Values estimated by a neural network for possibly hypothetical materials:

With ML-r²SCAN, we obtain for Sc₆PGe₃Se₂ (C2/m, monoclinic) an ε″(633 nm) of 12.1. With ML-r²SCAN, we obtain for GaTi₂N (R3̄m, rhombohedral) an ε″(633 nm) of 23.8. With ML-r²SCAN, we obtain for Pt₄Au (Immm, orthorhombic) an ε″(633 nm) of 20.2. Calculations on Sn₄Cu₄Tm₃ (Immm, orthorhombic) with ML-r²SCAN yield an ε″(633 nm) of 18.5. Calculations on PrRe4B4 (P4) with ML-r²SCAN yield an ε″(633 nm) of 24.1. Calculations on Be₁₃Dy (Fm3̄c, cubic) with ML-r²SCAN yield an ε″(633 nm) of 16.8. With ML-r²SCAN, we obtain for ZrTe (Cmcm, orthorhombic) an ε″(633 nm) of 16.5. With ML-r²SCAN, we obtain for Ga₂Au₂Ca (I4/mmm, tetragonal) an ε″(633 nm) of 15.6. With ML-r²SCAN, we obtain for Sn₄Ni₈ZnSr (I422, tetragonal) an ε″(633 nm) of 11.8. With ML-r²SCAN, we obtain for Sr₃Zn₄P₃Au₁₂ (P3̄m1, trigonal) an ε″(633 nm) of 17.0. With ML-r²SCAN, we obtain for Sc₁₂Ra₃BaO₁₆ (P4/mmm, tetragonal) an ε″(633 nm) of 3.6. With ML-r²SCAN, we obtain for AgPt₂Y₂ (P4/mbm, tetragonal) an ε″(633 nm) of 12.6.